Machine-learning estimates, not calculations

Compound  Space group  Case  Method  Result
InGaZnO4  P2/m  B in place of one In atom paired with an O interstitial, an ordered alloy  estimated HSE06  neutral binding energy 0.73 eV
beta-Ga2O3  C2/m  vacancy of Ga next to interstitial N  ML-predicted HSE06  binding energy of the neutral pair 4.52 eV
4H-SiC  -  Cl in place of one Si atom paired with a C atom at an interstitial site  ML-predicted HSE06  binding energy (positive if they attract) (Cl_Si(0) + C_i(0) → Cl_Si–C_i(0)) 4.19 eV
bixbyite Sc2O3  -  yttrium on the scandium site beside selenium in place of one oxygen atom  surrogate HSE06  energy lowering upon pairing, Se_O(-1) + Y_Sc(0) + e⁻ → Se_O–Y_Sc(-2) 0.4 eV
monoclinic ZrO2  -  In_Zr substitutional defect paired with an extra Fe atom between lattice sites at nearest-neighbour distance  ML-estimated HSE06  binding energy (positive if they attract) (Fermi level at the conduction band's bottom) 0.16 eV
zinc-blende InP  F-43m  complex of an extra, interstitial chlorine atom and interstitial oxygen  estimated HSE06  fixed-charge binding energy for Cl_i(-1) + O_i(0) → Cl_i–O_i(-1) 0.38 eV
α-SnO  -  single Sr atom replacing Sn with one Mg atom in place of a host Sn atom as its nearest neighbour  ML-HSE06  pair binding energy (Mg_Sn(-2) + Sr_Sn(0) → Mg_Sn–Sr_Sn(-2)) 0.04 eV
rutile SnO2  -  Ge on the Sn sublattice immediately neighbouring Mo at a site normally held by Sn  estimated HSE06  complex binding energy for total charge +1 0.08 eV
wurtzite AlN  P63mc  complex of a Fe_Al substitution and a N atom occupying an Al site  surrogate HSE06  complex binding energy for total charge +2 0.31 eV
zinc-blende SiGe  -  extra, interstitial Cr atom next to an extra, interstitial N atom, an ordered alloy  estimated HSE06  energy lowering upon pairing, Cr_i(+1) + N_i(0) → Cr_i–N_i(+1) 1.44 eV
zircon-type ZrSiO4  -  complex of K in place of one Zr atom and P on the Si site  surrogate HSE06  binding energy (Fermi level at mid-gap) 1.28 eV
α-quartz SiO2  -  interstitial Cu next to interstitial Cu  surrogate HSE06  binding energy evaluated at the conduction band's bottom 0.05 eV